1. TlAu2 in No. 63: ML-DFT (r2SCAN) lowest principal unscreened plasma frequency 5.53 eV